Summary
SrCdCoAs₂ (strontium cadmium cobalt arsenide)
ML-estimated bulk modulus: 66 GPa

Summary
SrZnFeH7
ML-estimated bulk modulus: 74 GPa